A fitted model's guesses for possibly hypothetical materials:

Crystal; Space group; Method; Shear modulus of elasticity [GPa]
CaMn₂F₆; I4/mmm, No. 139; ML-DFT-r2SCAN; 34.1
TiV₁₆Si₇O₅₆; R3̄, No. 148; ML-DFT-r2SCAN; 46.3
GaF3; R-3c; ML-r2SCAN+U; 51
Sn₅O(SbO₄)₆; R3̄c, No. 167; ML-r2SCAN+rVV10; 59
Rh₁₇S₁₅; Pm3̄m, No. 221; ML-DFT-r2SCAN; 73
Ca2C3; Cmcm; ML-r2SCAN+rVV10; 40.7
LaTi₅Al₃Ni₆Ge₂; C2, No. 5; ML-DFT-r2SCAN; 75
Tb2Ge2O7; C2/m; ML-DFT-r2SCAN; 49.0